# Values estimated by a neural network

formula, theory, remark, formation energy [eV/atom]
amorphous As9Ge22Se63Te6, ML-r²SCAN+rVV10, a learned potential made the glass, -0.1
amorphous B42Y36P12Si10 oxide, ML-r²SCAN+rVV10, a learned potential made the glass, -3.1
amorphous B₁₃Fe₇₃Si₁₄, ML-DFT-r2SCAN, a learned potential made the glass, 0.0
amorphous Fe76Si9P6Zr9, ML-DFT-r2SCAN, a learned potential made the glass, -0.1
amorphous Ti₀.₆₃Ga₀.₃₂Ta₀.₀₅O₁.₈₆₅, ML-r²SCAN+rVV10, a learned potential made the glass, -2.9
amorphous Zr₀.₄₄Nb₀.₃₂Ta₀.₂₄O₂.₂₈, ML-r²SCAN+rVV10, a learned potential made the glass, -3.2
amorphous Si₀.₉Te₀.₀₈Sr₀.₀₂O₁.₉₈, ML-r²SCAN+rVV10, a learned potential made the glass, -2.8
amorphous Zn61P24La15 oxide, ML-r²SCAN+rVV10, a learned potential made the glass, -2.3